Estimates, from a fitted model

The ML-estimated effective electron mass of Al2 Se8 Sr5 is close to 1.48 m₀.